Formula & Space group & Functional & Minimum principal-axis bare plasma energy ħω_p,min [eV] \\
\hline
Sc3Pt & Pnma & ML-DFT (r2SCAN) & 1.48 \\